Learned estimates of DFT results for materials that may not exist.

amorphous Mg66Si18Ga16 oxide was studied in ML-r²SCAN (remark: a learned potential made the glass), where its static dielectric constant equals 9.3.